Estimates, from a fitted model

For each compound: ML-estimated θ_D [K]; ML-estimated fusion temperature [K]; ML-estimated total thermal conductivity [W/m·K]; ML-estimated Young's modulus [GPa]; ML-estimated ΔH_f [eV atom⁻¹]
Y1.7In0.3Ge2O7 | 474 1900 3.6 150 -2.81
Ce5 Pr4 | 137 950 7.4 35.7 -0.06
NaCa6Br6N4O8 | 242 920 1.3 35.0 -1.80
Rb2LiLaGa2O6 | 354 1600 1.6 91 -2.47
Ga2 Lu1 | 282 1500 21 130 -0.63
Ga5V2Ge5 | 360 930 11 155 -0.16
LaBaCuO4 | 375 1700 2.4 148 -2.54
O16 Pd3 Ta4 | 442 1700 9 223 -2.09